Properties predicted by machine learning for real and hypothetical materials (not first-principles results):

When glassy germanium-antimony-tellurium-selenium (3 at.% Ge, 23 at.% Sb, 16 at.% Te and 58 at.% Se) is calculated with ML-DFT-HSE06 (remark: a learned potential made the glass), the predicted bandgap without tail states is 1.44 eV.
When hafnium-site magnesium in lutetium hafnate [#144] (in the growth that favours it most) is calculated with ML-r²SCAN with HSE06 band edges (remark: further charges may be stable), the formation energy ΔE$_{f}$ with the Fermi level at the center of the bandgap is -0.17 eV.
When Sn at infinite dilution in molybdenum is calculated with ML-DFT-r2SCAN, the solution enthalpy referenced to the pure solute element is 0.58 eV.
When Nb$_{2}$LaO$_{6}$ [#12] is calculated with ML-r²SCAN, from the Fermi surface, the direction-averaged plasma frequency is 1.88 eV.
When TaF$_{2}$Se$_{6}$ [#1] is calculated with ML-r²SCAN+rVV10, the modulus of rigidity (G) is 9.9 GPa.
We ran ML-r²SCAN+rVV10 with HSE06 band edges on As vacancy in Sr2CaIn2As4 [C2/m] (remark: further charges may be stable) and found that its E(+1/0) - E$_{VBM}$ is 0.72 eV.
When In$_{3}$Mg$_{5}$ [#193] is calculated with ML-DFT-r2SCAN, the predicted E$_{gap}$ is 0.00 eV.
We ran ML-DFT-r2SCAN on amorphous B68Nb19Cu13 oxide (remark: a learned potential made the glass) and found that its static dielectric constant is 7.28.
When In solute in Ta at 750 K is calculated with ML-DFT-r2SCAN, the free energy of grain boundary segregation is -0.35 eV.
When glassy Sr$_{23.7}$Si$_{11.2}$Ta$_{6.7}$O$_{49.7}$N$_{8.8}$ is calculated with ML-DFT-r2SCAN (remark: a learned potential made the glass), the predicted E$_{gap}$ (incl. tail states) is 3.27 eV.
When the (100) surface of Au7GeBi2 [P-4m2] is calculated with ML-DFT-r2SCAN, the E$_{vac}$ − E$_{F}$ is 4.53 eV.
We ran ML-DFT-r2SCAN on (Ca,Yb)O$_{x}$-inserted amorphous SiO$_{2}$/HfO$_{2}$ at a cation dose of 3.6×10¹⁴ cm⁻² (50% Ca, 50% Yb) (remark: a learned potential made the glass; this method failed a lab check; the HfO2 is largely crystalline) and found that its gate threshold voltage shift is -0.602 V.